Neural-network predictions for known or invented materials

ML-r2SCAN meta-GGA run on SrHf3SnO8 in Imm2 (remark: without LO-TO splitting) finished: highest phonon wavenumber at q = 0 (without LO–TO splitting) = 800 cm^-1
ML-r2SCAN meta-GGA run on Sr2La4InBi2AsN3 in C2/m (remark: without LO-TO splitting) finished: highest phonon wavenumber at q = 0 (without LO–TO splitting) = 512 cm^-1
ML-r2SCAN meta-GGA run on Y4Al3Ga3O15 in Cm (remark: without LO-TO splitting) finished: highest phonon wavenumber at q = 0 (without LO–TO splitting) = 806 cm^-1
ML-r²SCAN+U run on K2PuF7 in C2/c (remark: without LO-TO splitting) finished: highest phonon wavenumber at q = 0 (without LO–TO splitting) = 554 cm^-1